# Estimates from a network trained on simulations for possibly hypothetical materials (not simulated directly)

orthorhombic FrGdCdSe3 (space group #63) was studied in ML-r2SCAN+rVV10 and HSE06, where its electronic part of the polarisability (αel) equals 26.9 Å³ per formula unit. tetragonal CaCuGeO4 (space group #91) was studied in ML-HSE06, where its electronic part of the polarisability (αel) equals 9.3 Å³ per formula unit.